Output of a DFT surrogate for real and hypothetical materials

When amorphous Sb18Sr82 is calculated with ML-r²SCAN with HSE06's shift (remark: a learned potential made the glass; this method failed a lab check), the predicted Tauc band gap is 1.86 eV.

When La0.82Mg0.18O1.41 glass is calculated with ML-r²SCAN with HSE06's shift (remark: a learned potential made the glass; this method failed a lab check), the predicted Tauc band gap is 4.88 eV.

When Hf42Se29Si29 glass is calculated with ML-r²SCAN with HSE06's shift (remark: a learned potential made the glass; this method failed a lab check), the predicted Tauc band gap is 2.39 eV.

We ran ML-r²SCAN with HSE06's shift on Hf0.61Sr0.3Al0.09O1.655 glass (remark: a learned potential made the glass; this method failed a lab check) and found that its predicted Tauc band gap is 5.54 eV.

We ran ML-r²SCAN with HSE06's shift on amorphous Sb31As30Te39 (remark: a learned potential made the glass; this method failed a lab check) and found that its predicted Tauc band gap is 0.54 eV.

When As26Sc15Se8Te51 glass is calculated with ML-r²SCAN with HSE06's shift (remark: a learned potential made the glass; this method failed a lab check), the predicted Tauc band gap is 0.92 eV.

We ran ML-r²SCAN with HSE06's shift on Hf0.64Al0.28Mg0.08O1.78 glass (remark: a learned potential made the glass; this method failed a lab check) and found that its predicted Tauc band gap is 5.64 eV.

We ran ML-r²SCAN with HSE06's shift on B0.84Ti0.09Hf0.07O1.58 glass (remark: a learned potential made the glass; this method failed a lab check) and found that its predicted Tauc band gap is 4.94 eV.